Estimated by a model fitted to DFT

1. zinc-blende InP (F4̄3m), As_In-P_In associate: ML-HSE06 hybrid DFT binding energy (positive if they attract) (As_In(0) + P_In(+1) → As_In–P_In(+1)) 0.58 eV
2. zinc-blende GaSb (F-43m), Ag on Ga's site next to interstitial N: ML-HSE06 hybrid DFT binding energy (positive if they attract) (Ag_Ga(-1) + N_i(+1) → Ag_Ga–N_i(0)) 0.55 eV
3. α-quartz GeO₂, B_Ge-C_Ge associate: ML-predicted HSE06 hybrid DFT binding energy (positive if they attract) (Fermi level at the conduction band's bottom) -0.17 eV
4. sphalerite ZnTe, Cl_Te-S_Te associate: estimated HSE06 hybrid DFT binding energy (positive if they attract) (Cl_Te(-1) + S_Te(0) → Cl_Te–S_Te(-1)) 0.24 eV
5. rutile SnO₂, P_Sn-Fᵢ associate: ML-HSE06 hybrid DFT binding energy (positive if they attract) (P_Sn(+1) + F_i(-1) → P_Sn–F_i(0)) 0.71 eV
6. fluorite CaF₂, Hf_Ca-Liᵢ associate: estimated HSE06 hybrid DFT binding energy (positive if they attract) (Hf_Ca(0) + Li_i(-1) → Hf_Ca–Li_i(-1)) 0.82 eV
7. B1 MgO, C_Mg-Ti_Mg associate: ML-predicted HSE06 hybrid DFT binding energy (positive if they attract) (Fermi level at the valence band's top) -0.56 eV
8. diamond-cubic Ge (Fd3̄m), Cl_Ge-Zn_Ge associate: ML-estimated HSE06 hybrid DFT binding energy (positive if they attract) (Fermi level at the valence band's top) 2.33 eV
9. β-Ga₂O₃, Zn_Ga-Oᵢ associate: ML-predicted HSE06 hybrid DFT binding energy (positive if they attract) (Zn_Ga(+1) + O_i(+1) → Zn_Ga–O_i(+2)) 0.43 eV
10. diamond (C), Be_C-Ni_C associate: ML-HSE06 hybrid DFT binding energy (positive if they attract) (Be_C(-1) + Ni_C(0) → Be_C–Ni_C(-1)) 3.78 eV
11. zinc-blende GaP, B_Ga-Hᵢ associate: ML-estimated HSE06 hybrid DFT binding energy (positive if they attract) (B_Ga(0) + H_i(-1) → B_Ga–H_i(-1)) 0.74 eV
12. m-ZrO₂, Fe_Zr-Y_Zr associate: ML-predicted HSE06 hybrid DFT binding energy (positive if they attract) (between neutral defects) 0.86 eV
13. monoclinic HfO₂ (P2₁/c), V_Hf-Oᵢ associate: ML-predicted HSE06 hybrid DFT binding energy (positive if they attract) (v_Hf(0) + O_i(+1) → v_Hf–O_i(+1)) 2.09 eV
14. alpha-quartz SiO2 (P3221), interstitial F next to interstitial Fe: ML-estimated HSE06 hybrid DFT binding energy (positive if they attract) (F_i(-1) + Fe_i(+1) → F_i–Fe_i(0)) 1.57 eV
15. hexagonal La2O3 (P-3m1), Ba on La's site next to interstitial Na: ML-HSE06 hybrid DFT binding energy (positive if they attract) (between neutral defects) 4.75 eV
16. 4H-SiC (P6₃mc), As_C-O_C associate: ML-estimated HSE06 hybrid DFT binding energy (positive if they attract) (As_C(+1) + O_C(+2) → As_C–O_C(+3)) -0.77 eV
17. zinc-blende AlAs, Mg_Al-Alᵢ associate: estimated HSE06 hybrid DFT binding energy (positive if they attract) (Mg_Al(-1) + Al_i(+3) → Mg_Al–Al_i(+2)) 1.66 eV
18. wurtzite ZnO (P63mc), Sc on Zn's site next to interstitial H: ML-HSE06 hybrid DFT binding energy (positive if they attract) (Sc_Zn(+1) + H_i(+1) → Sc_Zn–H_i(+2)) -0.45 eV
19. 2H-MoS₂, Mg_Mo-P_S associate: estimated HSE06 hybrid DFT binding energy (positive if they attract) (Mg_Mo(0) + P_S(-1) + h⁺ → Mg_Mo–P_S(0)) 1.3 eV
20. wurtzite AlN (P6₃mc), Fe_Al-Mg_Al associate: ML-HSE06 hybrid DFT binding energy (positive if they attract) (Fe_Al(-1) + Mg_Al(-1) → Fe_Al–Mg_Al(-2)) -0.5 eV
21. rutile (TiO₂), Lu_Ti-Fᵢ associate: ML-estimated HSE06 hybrid DFT binding energy (positive if they attract) (Lu_Ti(-1) + F_i(+1) → Lu_Ti–F_i(0)) 0.62 eV
22. bixbyite In₂O₃, Mo_In-Ti_In associate: estimated HSE06 hybrid DFT binding energy (positive if they attract) (between neutral defects) -0.29 eV
23. β-Si3N4 (P63/m), Zr on Si's site next to interstitial H: ML-estimated HSE06 hybrid DFT binding energy (positive if they attract) (between neutral defects) 0.63 eV
24. c-BN, complex formed by carbon replacing nitrogen and an interstitial vanadium atom: surrogate HSE06 hybrid DFT binding energy (positive if they attract) (between neutral defects) 5.14 eV
25. ZrHfO₄ (Pc), Cd_Hf-In_Zr associate, long-range-ordered alloy: ML-predicted HSE06 hybrid DFT binding energy (positive if they attract) (Cd_Hf(-2) + In_Zr(-1) → Cd_Hf–In_Zr(-3)) -0.21 eV
26. rhombohedral AlLaO₃ (R3̄c), Ca_La-Ga_Al associate: ML-estimated HSE06 hybrid DFT binding energy (positive if they attract) (Ca_La(0) + Ga_Al(+1) → Ca_La–Ga_Al(+1)) 0.23 eV
27. CuAu-I ordered GaInAs₂ (P4̄m2), P_As-Cuᵢ associate, long-range-ordered alloy: ML-predicted HSE06 hybrid DFT binding energy (positive if they attract) (Fermi level at the valence band's top) 0.07 eV
28. cubic Sc₂O₃, V_Sc-V_Sc associate: ML-estimated HSE06 hybrid DFT binding energy (positive if they attract) (v_Sc(-3) + v_Sc(-3) → v_Sc–v_Sc(-6)) -1.78 eV
29. zinc-blende ZnSe (F4̄3m), F_Se-S_Se associate: surrogate HSE06 hybrid DFT binding energy (positive if they attract) (Fermi level at the conduction band's bottom) 0.22 eV
30. diamond cubic Si (Fd-3m), I on Si's site next to Te on Si's site: ML-estimated HSE06 hybrid DFT binding energy (positive if they attract) (I_Si(0) + Te_Si(0) → I_Si–Te_Si(0)) 1.54 eV
31. Si2N2O (Cmc21), F on O's site next to Lu on Si's site: ML-estimated HSE06 hybrid DFT binding energy (positive if they attract) (Fermi level at mid-gap) 2.03 eV
32. θ-Al₂O₃ (C2/m), F_O-Sn_Al associate: estimated HSE06 hybrid DFT binding energy (positive if they attract) (F_O(+1) + Sn_Al(-1) → F_O–Sn_Al(0)) 1.76 eV